Neural-network predictions for known or invented materials (not first-principles results).

## Hf3O5 [Cc]
ML-HSE06, on the structure from r2SCAN+U results
high-frequency dielectric constant: 5.92

## CaAgPO4 [Cmcm]
ML-HSE06 hybrid DFT results
high-frequency dielectric constant: 3.09

## LiCa2GaTe4 [I-42m]
ML-r2SCAN and r2SCAN+rVV10 results
high-frequency dielectric constant: 6.63

## Ca3Ta4Cd2O15 [C2]
ML-HSE06 hybrid DFT results
high-frequency dielectric constant: 4.02

## KCH3 [Pnma]
ML-r2SCAN meta-GGA results
high-frequency dielectric constant: 2.41

## rubidium scandium double tungstate [P2/c]
ML-HSE06 hybrid DFT results
high-frequency dielectric constant: 3.71

## Ga2SeS5 [P1]
ML-r2SCAN and r2SCAN+rVV10 results
high-frequency dielectric constant: 5.80

## K11Mo3IN12 [P1]
ML-HSE06 hybrid DFT results
high-frequency dielectric constant: 3.56

## CsAtCl6 [R-3m]
ML-r2SCAN and r2SCAN+rVV10 results
high-frequency dielectric constant: 3.88

## dibarium trisilicate [C2/m]
ML-r2SCANh results
high-frequency dielectric constant: 2.85

## Bi3SbO7 [C2221]
ML-HSE06 hybrid DFT results
high-frequency dielectric constant: 5.37

## Na(NH3)BH4 [Pnma]
ML-HSE06 hybrid DFT results
high-frequency dielectric constant: 2.23

## RbInO2 [R-3m]
ML-r2SCAN meta-GGA results
high-frequency dielectric constant: 3.70

## Ca2VN3 [Cmce]
ML-r2SCAN meta-GGA results
high-frequency dielectric constant: 6.37

## MgSnSb2O8 [P2]
ML-HSE06 hybrid DFT results
high-frequency dielectric constant: 3.74

## BiNi7O3F13 [P21/m]
ML-r2SCAN meta-GGA results
ε∞ (r2SCAN): 3.64

## Zn4B6Te6Se4O33 [I-43m]
ML-HSE06 hybrid DFT results
high-frequency dielectric constant: 3.45

## Ag6CoCl8 [Fm-3m]
ML-HSE06 hybrid DFT results
high-frequency dielectric constant: 3.92

## Al3AsS3 [Cm]
ML-r2SCAN meta-GGA results
ε∞ (r2SCAN): 5.36

## Cs2Bi14Se7O36 [I4]
ML-HSE06 hybrid DFT results
high-frequency dielectric constant: 4.57

## LaSc(BO3)2 [P21]
ML-r2SCAN meta-GGA results
ε∞ (r2SCAN): 3.55

## Ti5Al5ZnS16 [Cmmm]
ML-r2SCAN+U and PBEsol+U results
high-frequency dielectric constant: 8.7

## Hf2SeO5 [Pm]
ML-r2SCAN meta-GGA results
ε∞ (r2SCAN): 4.47

## K3PtF7 [Cm]
ML-r2SCAN meta-GGA results
high-frequency dielectric constant: 2.18

## Fe3CuF6 [P21/c]
ML-HSE06 hybrid DFT results
high-frequency dielectric constant: 2.75

## zircon terbium vanadate
ML-HSE06 hybrid DFT results
high-frequency dielectric constant: 3.77

## Li6SrMg4Si2Te2S2 [R-3m]
ML-r2SCAN meta-GGA results
ε∞ (r2SCAN): 6.96

## Ca3Mg2In10Te20 [C2/c]
ML-r2SCAN meta-GGA results
ε∞ (r2SCAN): 8.2

## Ca3PrRhO6 [R-3c]
ML-HSE06 hybrid DFT results
high-frequency dielectric constant: 4.26

## lanthanum orthoantimonate [C2/c]
ML-HSEsol results
high-frequency dielectric constant: 3.87

## Be3Zn9Te4Se8 [P21/m]
ML-r2SCAN meta-GGA results
ε∞ (r2SCAN): 6.75

## Na2IrH6 [Fm-3m]
ML-r2SCAN meta-GGA results
high-frequency dielectric constant: 3.27